According to ML-r2SCAN+rVV10, a RuAl(110)/YF₃(001) stack has a spacing of 2.04 Å.